Approximate values from a learned model for possibly hypothetical materials (not calculations):

ML-r2SCAN+U predicts that triclinic Ba8Zn3GaRh4O24 (space group No. 1) has a DOS at the Fermi level of 0.232 per eV per atom. ML-r²SCAN predicts that CdHf4N2S (space group P-6m2) has a DOS at the Fermi level of 0.300 per eV per atom. ML-r²SCAN gives monoclinic CaTaRh4 (space group No. 12) a DOS at the Fermi level of 0.662 per eV per atom. ML-r²SCAN predicts that tetragonal Ba2Mg2Sc3B4N3 (space group No. 139) has a DOS at the Fermi level of 0.305 per eV per atom. ML-r²SCAN gives ScV6Zn2Cr5Ru6 (space group Immm) a DOS at the Fermi level of 0.507 per eV per atom. ML-r²SCAN gives tetragonal Ba5Mg4Ag4 (space group No. 89) a DOS at the Fermi level of 0.76 per eV per atom. ML-r²SCAN predicts that cubic NbNiRhIn (space group No. 216) has a DOS at the Fermi level of 0.84 per eV per atom. ML-r²SCAN gives tetragonal La2RhZn3Ge4 (space group No. 115) a DOS at the Fermi level of 0.435 per eV per atom. ML-r²SCAN gives cubic ScTiGeNi (space group No. 216) a DOS at the Fermi level of 0.623 per eV per atom. ML-r²SCAN predicts that Sr3ZnTa3Ga2 (space group P63/mmc) has a DOS at the Fermi level of 0.650 per eV per atom. ML-r²SCAN gives orthorhombic La6Rh5 (space group No. 58) a DOS at the Fermi level of 0.472 per eV per atom. ML-r²SCAN gives orthorhombic Ca8Ni2Ga (space group No. 42) a DOS at the Fermi level of 0.672 per eV per atom. ML-r²SCAN predicts that orthorhombic BaGe2Rh (space group No. 59) has a DOS at the Fermi level of 0.435 per eV per atom. ML-r²SCAN gives orthorhombic Na7Ca2Pd (space group No. 25) a DOS at the Fermi level of 0.496 per eV per atom. ML-r²SCAN predicts that monoclinic Ca3Ag15Bi6RuRh5 (space group No. 8) has a DOS at the Fermi level of 0.412 per eV per atom. ML-r2SCAN+rVV10 gives Ba3PtSi4 (space group Immm) a DOS at the Fermi level of 0.406 per eV per atom. ML-r2SCAN+rVV10 gives tetragonal La8SbP5 (space group No. 82) a DOS at the Fermi level of 0.97 per eV per atom. ML-r2SCAN+rVV10 gives hexagonal CaPdTe (space group No. 187) a DOS at the Fermi level of 0.098 per eV per atom. ML-r²SCAN gives cubic AuCo2Ag (space group No. 225) a DOS at the Fermi level of 0.574 per eV per atom. ML-r²SCAN gives PaTaNb12Sb2 (space group Pm-3) a DOS at the Fermi level of 0.690 per eV per atom. ML-r²SCAN gives rhombohedral Ca4PIr6PdAu (space group No. 166) a DOS at the Fermi level of 0.547 per eV per atom. ML-r²SCAN gives cubic SrLaMgZn (space group No. 216) a DOS at the Fermi level of 0.81 per eV per atom. ML-r²SCAN gives orthorhombic HfCu6Pt6 (space group No. 71) a DOS at the Fermi level of 0.376 per eV per atom. ML-r²SCAN predicts that monoclinic Gd3Pd2 (space group No. 14) has a DOS at the Fermi level of 0.75 per eV per atom.